{"compound": "ordered Hg₀.₅Zn₀.₅I", "space_group": "I-4m2", "method": "ML-HSE06", "estimated E_g (direct) [eV]": 3.03}
{"compound": "SnB₄O₇", "space_group": "P2/c", "method": "ML-r²SCANh", "estimated E_g (direct) [eV]": 4.75}
{"compound": "Be2CdCl6", "space_group": "C2/c", "method": "ML-HSE06", "estimated E_g (direct) [eV]": 5.87}
{"compound": "sodium nickel tin oxide NaNiSnO₄", "space_group": "Imma", "method": "ML-HSE06", "estimated E_g (direct) [eV]": 2.28}
{"compound": "C₂H₈Br₈O₆", "space_group": "P-1", "method": "ML-HSE06", "estimated E_g (direct) [eV]": 3.39}
{"compound": "MnV₆SiAgO₁₄", "space_group": "Cmmm", "method": "ML-HSE06", "estimated E_g (direct) [eV]": 1.14}
{"compound": "gadolinium nickel gallium oxide Gd₃NiGaO₇", "space_group": "P6₃", "method": "ML-HSE06", "estimated E_g (direct) [eV]": 4.74}
{"compound": "CuGa₄O₈H₃", "space_group": "P-6m2", "method": "ML-HSE06", "estimated E_g (direct) [eV]": 2.98}
{"compound": "lithium magnesium hafnium fluoride Li₂MgHfF₈", "space_group": "I-4", "method": "ML-r²SCAN", "estimated E_g (direct) [eV]": 7.78}
{"compound": "Cs7KSn4I4F12", "space_group": "I4mm", "method": "ML-HSE06", "estimated E_g (direct) [eV]": 2.63}
{"compound": "rubidium thallium cadmium chloride RbTlCdCl₄", "space_group": "P2₁/m", "method": "ML-HSE06", "estimated E_g (direct) [eV]": 4.94}
{"compound": "BaPtF6", "space_group": "R-3", "method": "ML-r²SCAN", "estimated E_g (direct) [eV]": 3.29}
{"compound": "Ca2HfTiV4O16", "space_group": "Cc", "method": "ML-r²SCAN", "estimated E_g (direct) [eV]": 3.05}
{"compound": "GeSe₃", "space_group": "I2₁3", "method": "ML-r²SCAN+rVV10", "estimated E_g (direct) [eV]": 1.68}
{"compound": "Ti₄MnGa₂CoO₁₃", "space_group": "P2₁", "method": "ML-r²SCAN+U", "estimated E_g (direct) [eV]": 2.03}
{"compound": "BaAuSF", "space_group": "Cmme", "method": "ML-r²SCAN", "estimated E_g (direct) [eV]": 1.91}
{"compound": "Rb4ZrS4", "space_group": "P42/nmc", "method": "ML-HSE06", "estimated E_g (direct) [eV]": 4.04}
{"compound": "BaSr₂GaSbO₇", "space_group": "I4mm", "method": "ML-r²SCAN", "estimated E_g (direct) [eV]": 2.05}
{"compound": "lithium lutetium fluoride LiLuF₄", "space_group": "P-42c", "method": "ML-r²SCAN", "estimated E_g (direct) [eV]": 8.04}
{"compound": "Li₃Mn₂₄Zn₈Al₃HfO₄₀", "space_group": "P3", "method": "ML-r²SCAN", "estimated E_g (direct) [eV]": 1.02}
{"compound": "Sr₂CdTc₃I₃O₁₂", "space_group": "C2/m", "method": "ML-r²SCAN+rVV10", "estimated E_g (direct) [eV]": 1.40}
{"compound": "rubidium sodium manganese chloride RbNaMnCl₄", "space_group": "P2₁/m", "method": "ML-HSE06", "estimated E_g (direct) [eV]": 5.46}
{"compound": "YGa(PO₄)₂", "space_group": "P-3m1", "method": "ML-r²SCAN+U", "estimated E_g (direct) [eV]": 5.12}
{"compound": "titanium scandium oxide TiSc₃O₇", "space_group": "C2/m", "method": "ML-HSE06", "estimated E_g (direct) [eV]": 2.04}